Estimates for ideal, clean interfaces

TlAlF₄(001)/Ca₃VN₃(100) was studied in surrogate r2SCAN+rVV10, where its W_sep equals 0.78 J m-2.

Within surrogate r2SCAN+rVV10, LaRh(001)/TcP₃(100) (remark: this method failed a lab check: work of separation) is found to have a W_sep of 2.56 J m-2.

Within surrogate r2SCAN+rVV10, SnSe₂(0001)/Sr₄As₂O(001) is found to have a W_sep of 0.73 J m-2.

Within surrogate r2SCAN+rVV10, PtSi(011) covered by Al(001) (remark: this method has passed no lab check, and failed one on pairs that react) is found to have a W_sep of 2.19 J m-2.

Pb(001) on Zr-ended CaZrO3(010) (orthorhombic perovskite structure) was studied in surrogate r2SCAN+rVV10 (remark: this method failed a lab check: a work of adhesion's change between two substrates), where its W_sep equals 0.54 J m-2.

Within surrogate r2SCAN+rVV10, SrCuAs(101̄0)/InAs(110) is found to have a W_sep of 0.73 J m-2.

Fm-3m Na2S(111) on F-43m AlAs(111)A was studied in surrogate r2SCAN+rVV10, where its W_sep equals 0.62 J m-2.

Cu₃Sn(100)/AgAlTe₂(101) was studied in surrogate r2SCAN+rVV10 (remark: this method failed a lab check: work of separation), where its W_sep equals 0.92 J m-2.

cubic ZrO₂(111)/4H SiC(0001)A was studied in surrogate r2SCAN+rVV10, where its W_sep equals 3.08 J m-2.

Within surrogate r2SCAN+rVV10, TiAl₃(101)/ZnF₂(100) (remark: this method failed a lab check: work of separation) is found to have a W_sep of 2.17 J m-2.

Within surrogate r2SCAN+rVV10, Ti₃InN(100)/Li₃NbO₄(100) (remark: this method failed a lab check: work of separation) is found to have a W_sep of 2.73 J m-2.

Within surrogate r2SCAN+rVV10, VB(010)/LiBr(100) (remark: this method failed a lab check: work of separation) is found to have a W_sep of 0.77 J m-2.

Within surrogate r2SCAN+rVV10, Fd-3m NdMg2(111) on F-43m BP(111)A (remark: this method failed a lab check: work of separation) is found to have a W_sep of 3.01 J m-2.

Ta₂C(011̄1) covered by Ir(001) was studied in surrogate r2SCAN+rVV10 (remark: this method has passed no lab check, and failed one on pairs that react), where its W_sep equals 5.4 J m-2.

Within surrogate r2SCAN+rVV10, CaNb₂O₆(010)/MgF₂(100) is found to have a W_sep of 0.88 J m-2.

P63/mmc Ta3AlC2(0001) on Pm-3m Ba3SnO(100) was studied in surrogate r2SCAN+rVV10, where its W_sep equals 2.04 J m-2.